Learned estimates of DFT results for known or invented materials (not first-principles results).

Zn0.0625Cd0.9375Se/MgSe0.75Te0.25 on Zn0.125Cd0.875Se(001) by ML-HSE06 with spin–orbit coupling (remark: this method failed a lab check) => conduction band offset (MgSe0.75Te0.25 relative to Zn0.0625Cd0.9375Se) 1.27 eV
Pb4ZrTi3O12 (space group I4mm) by ML-DFT (r2SCAN) => static ε_r 76
In2Se5 homobilayer by ML-r2SCAN+rVV10 (remark: this method failed a lab check) => separation work 0.317 J m-2
TiSnO4 (space group Cm), O vacancy, in the growth that favours it most by ML-r2SCAN with HSE06 band edges (remark: further charges may be stable) => midgap formation energy -0.31 eV
In0.6875Ga0.3125As0.75P0.25/Hg0.4375Mg0.5625S0.1875Se0.8125 on InP(001) by ML-HSE06 with spin–orbit coupling (remark: this method failed a lab check) => conduction band offset (Hg0.4375Mg0.5625S0.1875Se0.8125 relative to In0.6875Ga0.3125As0.75P0.25) 0.05 eV
amorphous Si52B48 oxynitride with 28% N by ML-r2SCAN+rVV10 (remark: a learned potential made the glass) => E_form -2.19 eV atom⁻¹
C16H12ClNOS (space group P-1), V_C by ML-hybrid DFT (HSE06) (remark: further charges may be stable) => transition level ε(0/-) measured from the VBM 3.27 eV
InGe3N5 (space group Cc) by ML-DFT (r2SCAN) => direction-averaged coefficient of linear thermal expansion (CLTE) at 300 K 2.9 ppm/K